Machine-learning estimates for known or invented materials (not simulated directly)

With ML-r2SCAN+rVV10 shifted to the HSE06 gap, we obtain for AlClI [C2/m] a long-wavelength birefringence of 0.191.
Calculations on Ni2SnY2 [Immm] with ML-r2SCAN meta-GGA yield a reflectivity at 650 nm of 54.3 %.